amorphous Si₁₁As₈₉ (at.%) by ML-r2SCAN+D3 (remark: a learned potential made the glass) → estimated band gap (tail states excluded) 1.45 eV
amorphous Si₂₁As₂₂Sb₂₃S₃₄ (at.%) by ML-HSE06 (remark: a learned potential made the glass) → estimated band gap (tail states excluded) 1.94 eV
amorphous (MgO)₀.₈₆₄(Al₂O₃)₀.₁₃₆ by ML-HSE06 (remark: a learned potential made the glass) → estimated bandgap energy with band tails included 4.45 eV
amorphous (Ta₂O₅)₀.₃₁₁(SiO₂)₀.₅₂₇(TiO₂)₀.₁₂₂(Y₂O₃)₀.₀₄₁ by ML-HSE06 (remark: a learned potential made the glass) → estimated bandgap energy with band tails included 4.73 eV